Machine-learning estimates for real and hypothetical materials:

ML-r²SCAN with HSE06 band edges gives Tb on Ga's site in GaAs (P63mc) (in the growth that favours it most) (remark: further charges may be stable) a formation energy with Fermi level in mid gap of 2.29 eV.
ML-r²SCAN+rVV10 with HSE06 band edges gives a Li atom occupying a Cd lattice site in CdSnSbP (Cc) (in the growth environment that most promotes this defect) (remark: further charges may be stable) a formation energy with Fermi level in mid gap of 0.70 eV.
ML-r²SCAN with HSE06 band edges predicts that Ta vacancy in Cu2Ta4O11 (P21/m) (in the growth that favours it most) (remark: further charges may be stable) has a formation energy with Fermi level in mid gap of 0.75 eV.
ML-r²SCAN with HSE06 band edges gives the Si vacancy in K2Li2SiO4 (P-1) (in the growth environment that most promotes this defect) (remark: further charges may be stable) a formation energy with Fermi level in mid gap of 2.76 eV.
ML-r²SCAN with HSE06 band edges predicts that a Zr atom occupying an Y lattice site in YB3O6 (Ibam) (in the growth environment that most promotes this defect) (remark: further charges may be stable) has a formation energy with Fermi level in mid gap of 0.81 eV.
an ML model of the study of a defect (r²SCAN+rVV10, against HSE06's band edges, with one trapped carrier's self-interaction removed) predicts that Na on Cd's site in Cd4TeSe3 (Pmm2) (remark: further charges may be stable) has a defect's formation energy in mid-gap, under the growth that favours it of 0.74 eV.
ML-r²SCAN+rVV10 with HSE06 band edges predicts that a Te-on-Se antisite defect in Zn4TeSe3 (R3m) (in the growth environment that most promotes this defect) (remark: further charges may be stable) has a formation energy with Fermi level in mid gap of -0.02 eV.
ML-r²SCAN with HSE06 band edges gives Co on Se's site in MgCo2Se3 (Cc) (in the growth that favours it most) (remark: further charges may be stable) a formation energy with Fermi level in mid gap of 3.05 eV.
ML-r²SCAN with HSE06 band edges predicts that the Mg vacancy in magnesium cadmium sulfide (Mg3CdS4) (P-43m) (in the growth environment that most promotes this defect) (remark: further charges may be stable) has a formation energy with Fermi level in mid gap of 2.22 eV.
an ML model of the study of a defect (r²SCAN, against HSE06's band edges) gives interstitial H in Be2Si2SbAs3 (P1) (remark: further charges may be stable) a defect's formation energy in mid-gap, under the growth that favours it of 1.89 eV.
ML-r²SCAN with HSE06 band edges gives the Y self-interstitial in yttrium aluminum oxide (Y4Al6O15) (C2/c) (in the growth environment that most promotes this defect) (remark: further charges may be stable) a formation energy with Fermi level in mid gap of -0.63 eV.
an ML model of the study of a defect (r²SCAN, against HSE06's band edges) gives interstitial H in HoCaAsO (P63mc) (remark: further charges may be stable) a defect's formation energy in mid-gap, under the growth that favours it of 0.66 eV.
ML-r²SCAN+rVV10 with HSE06 band edges predicts that a F atom occupying a Te lattice site in CdZn4Te4Se (Imm2) (in the growth environment that most promotes this defect) (remark: further charges may be stable) has a formation energy with Fermi level in mid gap of 1.64 eV.
ML-r²SCAN with HSE06 band edges predicts that the Ra vacancy in radium zirconium titanium oxide (Ra2ZrTiO6) (Fm-3m) (in the growth environment that most promotes this defect) (remark: further charges may be stable) has a formation energy with Fermi level in mid gap of 1.09 eV.
ML-r²SCAN+rVV10 with HSE06 band edges gives a P-on-Zn antisite defect in Zn8N7P (F-43m) (in the growth environment that most promotes this defect) (remark: further charges may be stable) a formation energy with Fermi level in mid gap of 1.41 eV.
ML-r²SCAN with HSE06 band edges predicts that an Ir atom occupying a Cd lattice site in magnesium cadmium sulfide (Mg5CdS6) (C2/m) (in the growth environment that most promotes this defect) (remark: further charges may be stable) has a formation energy with Fermi level in mid gap of 0.63 eV.
ML-r²SCAN with HSE06 band edges predicts that a N atom occupying an O lattice site in nickel zinc oxide (Ni4ZnO5) (C2) (in the growth environment that most promotes this defect) (remark: further charges may be stable) has a formation energy with Fermi level in mid gap of 2.18 eV.
ML-r²SCAN+rVV10 with HSE06 band edges predicts that P on Si's site in Al2SiTe (I-42d) (in the growth that favours it most) (remark: further charges may be stable) has a formation energy with Fermi level in mid gap of 0.56 eV.
an ML model of the study of a defect (r²SCAN+rVV10, against HSE06's band edges) predicts that interstitial N in Bi4As2S3 (P-3m1) (remark: further charges may be stable) has a defect's formation energy in mid-gap, under the growth that favours it of 2.77 eV.
ML-r²SCAN with HSE06 band edges predicts that a Fr atom occupying an Al lattice site in aluminum tantalum oxide (AlTaO4) (I41md) (in the growth environment that most promotes this defect) (remark: further charges may be stable) has a formation energy with Fermi level in mid gap of 6.21 eV.
ML-r²SCAN+rVV10 with HSE06 band edges gives a Si atom occupying a P lattice site in In4AsP3 (Amm2) (in the growth environment that most promotes this defect) (remark: further charges may be stable) a formation energy with Fermi level in mid gap of 0.96 eV.
ML-r²SCAN+rVV10 with HSE06 band edges predicts that the Pb self-interstitial in PbB2Se4 (P21/c) (in the growth environment that most promotes this defect) (remark: further charges may be stable) has a formation energy with Fermi level in mid gap of 2.90 eV.
ML-r²SCAN+rVV10 with HSE06 band edges gives the Si self-interstitial in SiSb4Se8 (F-43m) (in the growth environment that most promotes this defect) (remark: further charges may be stable) a formation energy with Fermi level in mid gap of 1.90 eV.
ML-r²SCAN with HSE06 band edges gives interstitial H in Sr6AlCdIn4GeAs11 (Cc) (in the growth that favours it most) (remark: further charges may be stable) a formation energy with Fermi level in mid gap of 1.14 eV.